## Rb$_{2}$As$_{3}$ in No. 69
ML-HSE06 with spin-orbit coupling results
predicted VBM–CBM gap: 1.0 eV